Machine-learning estimates (not first-principles results):

1. PbAg4Pu3KO13 (space group R32): ML-hybrid DFT (HSE06) predicted electronic band gap 1.78 eV
2. InxGa1−xAs (x = 0.5625)/AlAs1−xSbx (x = 0.125) heterojunction (substrate: GaAs(001)): ML-HSE06 with spin–orbit coupling (remark: this method failed a lab check) CBO (AlAs0.875Sb0.125 relative to In0.5625Ga0.4375As) 0.48 eV
3. Ce3GeBi2 (space group Cm), (11-1) surface: ML-DFT (r2SCAN) surface formation energy 0.76 J/m2
4. V2In3F9 (space group R-3c): ML-r2SCAN+U CBM effective mass 40 m_e
5. HfCd2Fe3AsIr3 (space group P4/mbm), (201) slab: ML-RPBE OH adsorption energy using the revised PBE functional of Hammer, Hansen and Nørskov -0.76 eV
6. Ge/GaAs1−xSbx (x = 0.25) heterojunction (substrate: AlAs0.5625P0.4375(001)): ML-HSE06 with spin–orbit coupling (remark: this method failed a lab check) VBO (Ge relative to GaAs0.75Sb0.25) 0.22 eV
7. USe2S (space group P2_1/m): ML-hybrid DFT (HSE06) ε_inf 9.8
8. Sn (110) on top of NaYS2 (0001): ML-r2SCAN+rVV10 (remark: this method failed a lab check) work of separation (WoS) 0.40 J/m2
9. Ag2UF7 (space group C2/c), (11-1) surface: ML-r2SCAN+rVV10 surface formation energy 0.45 J/m2
10. GaCu3Nb2 (space group P6_3/mmc), (10-11) slab: ML-DFT (r2SCAN) work function φ 4.15 eV
11. ZrSi2 (010) on top of NaF (100): ML-r2SCAN+rVV10 (remark: this method failed a lab check) work of separation (WoS) 0.56 J/m2
12. film of amorphous Be0.9Ti0.1O1.1 on InAlAs2: ML-r2SCAN with hybrid band edges (remark: a learned potential made the glass; this method failed a lab check) conduction band offset (Be0.9Ti0.1O1.1 relative to InAlAs2) 1.87 eV
13. CuZn (110) on top of MoO3 (100): ML-r2SCAN+rVV10 (remark: this method failed a lab check) interfacial cleavage energy 0.82 J/m2
14. Ag2AsO8P2 (space group P2_1/c), (001) slab, from the bulk band edges: ML-hybrid DFT (HSE06) ionization energy 7.77 eV
15. MnGa2WO8 (space group Cmmm): ML-r2SCAN+U hole eff. mass 1.91 m_e
16. amorphous Hf2B2O7 on GaN: ML-r2SCAN with hybrid band edges (remark: a learned potential made the glass; this method failed a lab check) conduction band offset (Hf2B2O7 relative to GaN) 2.82 eV